Estimated by a model fitted to DFT

CdTe, O on Te moving with a neighbouring V_Te in the +4 charge state, zinc-blende by surrogate r2SCAN => migration energy 1.08 eV
sapphire (Al2O3), N_O-Se_O pair by surrogate HSE06 => complex binding energy, N_O(+3) + Se_O(+2) → N_O–Se_O(+5) -0.27 eV
HfZrO4 (Pc), Be occupying one Hf site and the Ga_Hf substitutional defect side by side, an ordered alloy by ML-predicted HSE06 (remark: shallow levels aren't counted) => transition level above valence band (-3/-5) 5.44 eV
hexagonal BN, Mg on B's site next to Sc on B's site by ML-HSE06 => binding energy evaluated at mid-gap 0.4 eV
rutile SnO2 (P42/mnm), B_Sn-Ga_Sn pair by ML-HSE06 => complex binding energy for total charge +2 0.76 eV
anatase TiO2, Si in place of one Ti atom beside Re substituting for Ti by estimated HSE06 (remark: shallow levels aren't counted) => transition level above valence band (+4/+3) 0.27 eV
bixbyite In2O3, Si in place of one In atom beside a Ni_In substitution by surrogate HSE06 (remark: shallow levels aren't counted) => transition level above valence band (+2/+1) 0.66 eV
4H-SiC, Co_C-Pd_C pair by estimated HSE06 => energy gain upon Co_C(+2) + Pd_C(+1) → Co_C–Pd_C(+3) 0.46 eV
polar orthorhombic HfO2, first-neighbour pair formed by Cu substituting for Hf and the C_O substitutional defect by ML-HSE06 => complex binding energy, C_O(+2) + Cu_Hf(-3) → C_O–Cu_Hf(-1) 3.05 eV
low quartz (SiO2), complex of Ca in place of one Si atom and F on the O site by ML-HSE06 => binding energy (positive if they attract) (Ca_Si(0) + F_O(+1) → Ca_Si–F_O(+1)) 2.34 eV
YF3 (Pnma), Pt on interstitial sites, q = +2, orthorhombic by ML-estimated HSE06 => energy barrier for diffusion (excluding formation) 2.04 eV
TaN, La_N–V_N pair, WC-type by surrogate r2SCAN => kinetic barrier to long-range diffusion 4.9 eV
sinoite (Si2N2O), nearest-neighbour configuration of Ti occupying one Si site and a single In atom replacing Si by ML-HSE06 => neutral complex dissociation energy 0.28 eV
silicon, nearest-neighbour pair of the Ag-on-Si substitution and an extra Cl atom between lattice sites by ML-predicted HSE06 => binding energy (positive if they attract) (Fermi level at the conduction band's bottom) 1.42 eV
Ti (P63/mmc), K on the Ti site paired with a Ti vacancy, hcp by ML-r2SCAN => diffusion barrier 1.15 eV
wurtzite ZnO, Cd in place of one Zn atom beside C on the O site by surrogate HSE06 (remark: shallow levels aren't counted) => transition level for +1/0 relative to the VBM 1.06 eV